Rough figures, taken from calculations and perturbed at random

cubic BN, Fe interstitial carrying total charge +2 by approximate r2SCAN (remark: At the highest saddle the closed shell isn't the lowest electronic state) → kinetic barrier to long-range diffusion (in all three dimensions) 3.59 eV
LiTaO3 [R3c], Co migration by the interstitial mechanism, rhombohedral, charge +1, unpaired electrons: 2 by approximate r2SCAN → hopping barrier for long-range diffusion (within the (0 0 1) plane) 0.4 eV
hafnon, HfSiO4, B_Si-Y_Hf complex by approximate HSE06 → transition level above valence band (0/-1) 1.57 eV
InP [F-43m], migration of interstitial Sb, zinc-blende, charge +3 by approximate r2SCAN → long-range migration barrier (in all three dimensions) 1.37 eV
wurtzite GaN [P63mc], manganese on the gallium site by approximate HSE06 → +2/+1 charge-state transition energy above the VBM 1.05 eV
β-Ga2O3, In in place of one Ga atom beside a Cl_O substitution by approximate HSE06 → binding energy with the Fermi level at mid-gap -0.35 eV
diamond-cubic Ge [Fd-3m], vacancy of Ge next to interstitial O by approximate HSE06 → transition level above valence band (0/-1) 0.78 eV
rutile GeO2, substitutional F on the O site directly beside the V_O defect by approximate HSE06 → binding energy for E_F pinned at the valence band's top -0.58 eV
monoclinic HfO2, nearest-neighbor pair of an O_i interstitial and an O interstitial by approximate HSE06 (remark: O_i–O_i(-4) may not be converged) → Fermi-level-dependent binding energy at the conduction band's bottom -0.68 eV
Ag [Fm-3m], interstitial helium diffusion, fcc by approximate r2SCAN → energy barrier for diffusion (excluding formation) (in all three dimensions) 0.19 eV
cubic Y2O3 [Ia-3], complex of a Ca atom occupying an Y site and F on the O site by approximate HSE06 → energy lowering upon pairing, Ca_Y(0) + F_O(+1) → Ca_Y–F_O(+1) 0.58 eV
monoclinic ZrO2, Ca on Zr's site next to Sr on Zr's site by approximate HSE06 (remark: the host may rearrange around Ca_Zr–Sr_Zr(0); the host may rearrange around Ca_Zr–Sr_Zr(-2)) → (0/-2) level measured from the valence band maximum 1.92 eV
zinc-blende GaP, nearest-neighbour pair of Te occupying one P site and a vacancy left by a missing Ga atom by approximate HSE06 → transition level above valence band (0/-1) 0.26 eV
wurtzite ZnO, Cl atom occupying an O site next to a S atom occupying an O site by approximate HSE06 → neutral binding energy 0.15 eV
hexagonal La2O3, Ge on the La site next to the O vacancy by approximate HSE06 → transition level below conduction band (+1/-1) 1.29 eV
alpha-Al2O3 [R-3c], C on Al's site next to La on Al's site by approximate HSE06 (remark: C_Al–La_Al(-4) has rearranged away from the named sites; the host may rearrange around C_Al–La_Al(-4); C_Al–La_Al(-4) may not be converged; the host may rearrange around C_Al(-3)) → binding energy of the complex formed via C_Al(-3) + La_Al(0) + e⁻ → C_Al–La_Al(-4) 2.61 eV
silicon, substitutional antimony on the silicon sublattice next to a F_i interstitial by approximate HSE06 → binding energy evaluated at the valence band's top -0.44 eV
rhombohedral LaAlO3, N on O's site next to interstitial H by approximate HSE06 (remark: the host may rearrange around N_O–H_i(+2)) → +2/0 ionization level above the VBM 1.15 eV
SiO2 [P3221], mobile interstitial B, q = -1, α-quartz by approximate r2SCAN (remark: The r2SCAN search in the smaller supercell gave a path whose top lies 0.4 eV above this path's highest saddle in that same cell) → migration barrier (in all three dimensions) 1.97 eV
4H-SiC, nearest-neighbor pair of a F interstitial and interstitial F by approximate HSE06 → binding energy, neutral complex from neutral partners 3.5 eV
Au, Pd_Au–V_Au complex, fcc by approximate r2SCAN → migration barrier (in all three dimensions) 1.49 eV
C [Fd-3m], migration of interstitial Pt, diamond-cubic, charge 0 by approximate HSE06 → rate-limiting migration barrier (in all three dimensions) 3.83 eV
tetragonal SrTiO3 [I4/mcm], Nb replacing a Ti atom next to the O vacancy by approximate HSE06 (remark: sensitive to the host's soft mode; the perfect host can distort, which the reference lacks) → binding energy (positive if they attract) (between neutral defects) -0.63 eV
SiGe, ordered as zinc blende (the real alloy is random), O at an interstitial site with Sn substituting for Ge as its nearest neighbour by approximate HSE06 (remark: Sn_Ge–O_i(0) can rearrange into a lower defect; Sn_Ge(0) can rearrange into a lower defect) → pair binding energy for a Fermi level at mid-gap -0.03 eV